Surrogate-model predictions for known or invented materials (not first-principles results).

tetragonal Bi2OTe2 (P4/nmm, tetragonal), O vacancy hopping, ion charge: -2, path: the easiest / ML-HSE06 on a learned potential's paths / migration energy barrier: 0.5 eV
monoclinic Ba5SnS6 (C2/m, monoclinic) / ML-r2SCAN+rVV10 / electron band mass: 0.5 m0
trigonal ZnAl6SiP8 (P3m1, trigonal) / ML-r2SCAN / ε∞: 7.9
KTaxNb1−xO3 (x = 0.5)/BaxPb1−xSnO3 (x = 0.5) heterojunction on a (001) SrSnO3 substrate / an ML model of a dielectric-dependent hybrid + SOC (remark: this method failed a lab check) / conduction band step from the first layer to the second layer: -0.1 eV
orthorhombic La4NiO2 (Pmma, orthorhombic) / ML-r2SCAN / plasma energy: 2.5 eV
β-Al0.75In0.25GaO3/β-AlGaO3 on β-In0.25Ga1.75O3(010) / an ML model of a dielectric-dependent hybrid + SOC (remark: this method failed a lab check) / conduction band step from the first layer to the second layer: 0.5 eV
P6_3/mmc Cd(10-11)/I-42m Cu2CdSnS4(001) / ML-r2SCAN+rVV10 with HSE06 band edges (remark: this method failed a lab check) / n-type barrier height: 0.0 eV
H in Ni at 900 K / ML-r2SCAN / free energy change per solute atom on segregation from the bulk to grain boundaries: -0.3 eV
Mg3Mn2N4 (C2/m) / ML-r2SCAN / E_f: -0.7 eV per atom
P6_3mc MoN(11-20)/Ibam SiSe2(010) / ML-r2SCAN+rVV10 with HSE06 band edges (remark: this method failed a lab check) / n-type barrier height: 0.7 eV
monoclinic SrSn2S3 (Pm, monoclinic) / ML-r2SCAN+rVV10 / effective mass of a hole (m*h): 0.28 m0
C2H10As2Cl2O4 (C2/c) / ML-r2SCAN+rVV10 / effective mass of a hole (m*h): 3.2 m0
monoclinic Sr(NH3)2Cl2 (C2/m, monoclinic) / ML-r2SCAN+rVV10 / effective mass of a hole (m*h): 2.8 m0
Ba0.5Ca0.5Hf0.25Sn0.75O3/LaAlxSc1−xO3 (x = 0.25) heterojunction on a (001) K0.5Ag0.5NbO3 substrate / an ML model of a dielectric-dependent hybrid + SOC (remark: this method failed a lab check) / valence band step from the second layer to the first layer: -0.8 eV
amorphous silicon calcium phosphorus oxide (Ca/(Si+Ca+P) = 0.32, P/(Si+Ca+P) = 0.06) / ML-r2SCAN+rVV10 (remark: a learned potential made the glass) / mass density ρm: 2.6 g/cm^3
trigonal Y2PtTe2(10-10) (P-3m1, trigonal) / an ML model of the study of adsorption in HSE06+D4 (starting from r2SCAN's structures) / OH adsorption energy (HSE06+D4): -1.3 eV
P6_3mc MgTe(10-10) on R-3m KLaO2(0001) / ML-r2SCAN+rVV10 with HSE06 band edges / valence band step from the substrate to the film: -2.3 eV
rhombohedral RbIn2NpCl6 (R3, rhombohedral) / ML-r2SCAN / clamped-ion permittivity ε∞ computed with the r2SCAN functional: 3.3
amorphous Al60Zr28Sc12 oxide / ML-r2SCAN+rVV10 (remark: a learned potential made the glass) / formation energy E_f: -3.4 eV per atom
trigonal La2MnZnAs2O2 (P31c, trigonal) / ML-r2SCAN / estimated energy gap: 1.1 eV
triclinic Al6F19 (P1, triclinic) / ML-HSE06 / estimated energy gap: 7.1 eV
monoclinic Cs2ScCoS4 (C2/c, monoclinic) / ML-HSE06 / estimated energy gap: 1.6 eV
MgSiAs2 (Pmc21) / ML-HSE06 / ε∞: 8
monoclinic RaC2O4·H2O (C2/m, monoclinic) / ML-r2SCAN+rVV10 / E_f: -1.7 eV per atom
amorphous SiZrZnON (25.9 at.% Si, 7.2 at.% Zr, 5 at.% Zn, 43.3 at.% O and 18.6 at.% N) / ML-r2SCAN with HSE06's shift (remark: a learned potential made the glass; this method failed a lab check) / estimated band gap energy by the Tauc method: 4.1 eV
sillenite Bi12SiO20, point defect Ni_Bi / ML-r2SCAN with HSE06 band edges (remark: further charges may be stable) / (0/-) charge transition level above the VBM: 1.1 eV
trigonal Cs5K5La2Cd2 (P3, trigonal) / ML-PBEsol / elastic shear modulus: 3.6 GPa
hexagonal Cs6PbS4(10-10) (P6_3mc, hexagonal) / ML-r2SCAN+rVV10 / ionization potential: 2.3 eV
orthorhombic Ta2C(201) (Cmce, orthorhombic) / ML-r2SCAN / E_vac − EF: 4.4 eV
InxGa1−xP (x = 0.5)/MgS0.625Se0.125Te0.25 heterojunction on a (001) GaAs substrate / ML-HSE06 + SOC (remark: this method failed a lab check) / valence band step from the second layer to the first layer: 0.6 eV
Cu3In2GaSe6 (C2), F on Se's site / ML-r2SCAN with HSE06 band edges (remark: further charges may be stable) / (0/-) charge transition level above the VBM: 0.9 eV
hexagonal RbSnIO6(10-12) (P6_322, hexagonal), from the bulk band edges / ML-HSE06 / ionization potential: 8.5 eV